Surrogate-model predictions

* zinc-blende indium phosphide in F-43m, No. 216, O_P–Ti_In pair: ML-predicted hybrid DFT (HSE06) (remark: shallow levels aren't counted) transition level above valence band (+1/0) 0.95 eV
* beta-Ga2O3 in C2/m, S on O's site next to interstitial Cu: ML-predicted hybrid DFT (HSE06) (remark: shallow levels aren't counted) transition level above valence band (+2/+1) 1.87 eV
* h-BN in P63/mmc, Si on B's site next to interstitial Co: ML-hybrid DFT (HSE06) (remark: shallow levels aren't counted) transition level above valence band (+1/0) 2.88 eV
* corundum (alumina), F_O–Sn_Al pair: estimated hybrid DFT (HSE06) (remark: shallow levels aren't counted) transition level above valence band (-2/-4) 8.02 eV
* silicon-I, complex of the vanadium interstitial and the vanadium interstitial: surrogate hybrid DFT (HSE06) (remark: shallow levels aren't counted) transition level above valence band (+1/0) 0.73 eV
* 2H-tungsten diselenide, B_W–Be_W pair: ML-predicted hybrid DFT (HSE06) (remark: shallow levels aren't counted) transition level above valence band (-1/-2) 0.72 eV
* monoclinic zirconia in P21/c, No. 14, La_Zr–Ni_i pair: ML-hybrid DFT (HSE06) (remark: shallow levels aren't counted) transition level above valence band (-1/-2) 5.13 eV
* 2H-aluminum nitride, P_Al–Sn_Al pair: estimated hybrid DFT (HSE06) (remark: shallow levels aren't counted) transition level above valence band (+1/-1) 4.28 eV